Surrogate-model predictions

| Compound | Theory | Remark | Result |
|---|---|---|---|
| PtGe<sub>2</sub>(110) on a BaSe<sub>3</sub>(100) substrate | ML-r2SCAN+rVV10 | this method failed a lab check: work of separation | work of separation per unit area 0.76 J m⁻² |
| Ru<sub>5</sub>Si<sub>3</sub>(100) on an Y<sub>6</sub>WO<sub>12</sub>(11-20) substrate | ML-r2SCAN+rVV10 | this method failed a lab check: work of separation | work of separation per unit area 1.81 J m⁻² |
| Ti(0001) on a V<sub>3</sub>Sn(100) substrate | ML-r2SCAN+rVV10 | - | work of separation per unit area 4.3 J m⁻² |
| Tc(0001) on a Ti(0001) substrate | ML-r2SCAN+rVV10 | - | work of separation per unit area 5.37 J m⁻² |
| NbB(111) on a SrSi<sub>6</sub>N<sub>8</sub>(100) substrate | ML-r2SCAN+rVV10 | this method failed a lab check: work of separation | work of separation per unit area 2.77 J m⁻² |
| Fe(110)/Y-ended YB<sub>2</sub>(11−21) stack | ML-r2SCAN+rVV10 | this method has passed no lab check, and failed one on pairs that react | interface separation energy 2.86 J m⁻² |
| Mo(110) on a RbCl(110) substrate | ML-r2SCAN+rVV10 | this method failed a lab check: work of separation | work of separation per unit area 0.47 J m⁻² |
| Be(0001) on a SrPd<sub>5</sub>(11-21) substrate | ML-r2SCAN+rVV10 | - | work of separation per unit area 3.51 J m⁻² |
| Pt<sub>3</sub>Te<sub>4</sub>(0001) on a Pd<sub>7</sub>Se<sub>4</sub>(010) substrate | ML-r2SCAN+rVV10 | - | work of separation per unit area 1.25 J m⁻² |
| CaF<sub>2</sub>(110) on a Sb<sub>2</sub>Te<sub>3</sub>(0001) substrate | ML-r2SCAN+rVV10 | - | work of separation per unit area 0.27 J m⁻² |
| ScSi(001) on a Nb(110) substrate | ML-r2SCAN+rVV10 | - | work of separation per unit area 3 J m⁻² |
| YPd<sub>3</sub>(110) on a V<sub>3</sub>Ge(110) substrate | ML-r2SCAN+rVV10 | - | work of separation per unit area 4.37 J m⁻² |
| MoP<sub>2</sub>(010) on a SrS<sub>2</sub>(001) substrate | ML-r2SCAN+rVV10 | this method failed a lab check: work of separation | work of separation per unit area 1.15 J m⁻² |
| β-Co(110) on a Ba<sub>2</sub>Nb<sub>5</sub>O<sub>9</sub>(001) substrate | ML-r2SCAN+rVV10 | - | work of separation per unit area 2.02 J m⁻² |
| body-centered cubic W(110) on a KPrO<sub>2</sub>(10-14) substrate | ML-r2SCAN+rVV10 | this method failed a lab check: work of separation | work of separation per unit area 0.93 J m⁻² |
| CrGeTe<sub>3</sub>(0001) on a CaMg<sub>2</sub>N<sub>2</sub>(0001) substrate | ML-r2SCAN+rVV10 | - | work of separation per unit area 0.51 J m⁻² |